{"compound": "CuSn2B4PbO13", "space_group": "Cm", "method": "ML-r2SCAN shifted to the HSE06 gap", "birefringence at long wavelengths": 0.112}
{"compound": "IrAg2Cr", "space_group": "P4/mmm", "method": "ML-r2SCAN meta-GGA", "plasmonic quality −ε1/ε2 at 633 nm": 0.32}
{"compound": "RaBa2Sb2", "space_group": "P-3m1", "method": "ML-r2SCAN+rVV10", "electron mass (in the ab plane) [m_e]": 0.45}
{"compound": "a-SiO2–La2O3 (91.3 mol% SiO2, 8.7 mol% La2O3)", "method": "ML-r2SCAN with HSE06's shift", "remark": "a learned potential made the glass; this method failed a lab check", "refractive index at 633 nm": 1.571}